Estimates, from a fitted model

# ML-estimated atomic volume [Å³]; ML-estimated elastic modulus E [GPa]; ML-estimated bulk modulus [gigapascals]
Ba(PF$_6$)F: 13.82, 47.2, 40
Ba$_{0.97}$Sr$_{0.03}$Sm$_2$NiO$_5$: 14.34, 162, 130
MgCa$_3$O: 24.7, 62, 44
Na$_{0.03}$K$_{0.97}$VH$_2$I$_2$O$_9$: 14.07, 38.3, 26
Se2Sb6O15 (Ccc2): 13.64, 99, 76
Rb$_2$Pt$_3$O$_4$: 18.43, 43.4, 44
CaSn(NdO3)2: 13.88, 173, 140
KH$_5$ZnSb$_2$C$_2$O$_6$: 13.38, 30.5, 22